ML estimates for known or invented materials (not simulated directly)

crystal	space group	functional	compression modulus [GPa]
B6Ge4Mo3N3	P1, triclinic	ML-DFT-r2SCAN	182
Ti2NbAlC2	P312	ML-DFT-r2SCAN	177
SrInSn3Pd6	P2/m	ML-DFT-r2SCAN	104
RhCu7Al6	R3m	ML-DFT-r2SCAN	150